Surrogate-model predictions

[ML-r2SCAN meta-GGA] C (space group Fd-3m, #227), migration of the palladium interstitial, diamond-cubic, +2 charge state: migration barrier = 3.3 eV
[surrogate r2SCAN meta-GGA] SiC (space group F-43m, #216), V_C-mediated Ba_C diffusion, 3C, +2 charge state: migration barrier = 5.72 eV
[ML-predicted r2SCAN meta-GGA] ZnS (space group F-43m, #216), migration of the hafnium interstitial, zinc-blende, neutral: migration barrier = 1.34 eV
[estimated r2SCAN meta-GGA] ZrO2 (space group P4_2/nmc, #137), migration of the magnesium interstitial, tetragonal, +2 charge state: migration barrier = 2.05 eV